Surrogate-model predictions.

crystal, functional, interface dipole (ID) [eV]
"Ca3PN(110) (Pm-3m) on an InVO4(011) (Cmcm) substrate, coincidence cell 2", ML-r2SCAN+rVV10, -3.16
"R32 Ga7Te10(01-12) on Fm-3m Rb2SnCl6(111), fit 2", ML-r2SCAN+rVV10, 0.52
BaSe(100) (Fm-3m) on a GaN(110) (F-43m) substrate, ML-r2SCAN+rVV10, -1.39
Fm-3m CaO(100) on I-4 Cu2ZnSnS4(100), ML-r2SCAN+rVV10, -0.68
Fe(110) (Im-3m) on a MgO(100) (Fm-3m) substrate, ML-r2SCAN+rVV10, 2.11
Ag(100) (Fm-3m) on a BiVO4(010) (Pbcn) substrate, ML-r2SCAN+rVV10, -0.66
TaN(100) (Fm-3m) on a MgAl2C2(10-11) (P-3m1) substrate, ML-r2SCAN+rVV10, -0.01
Pt(110) (Fm-3m) on a CaH2(100) (Pnma) substrate, ML-r2SCAN+rVV10, 1.88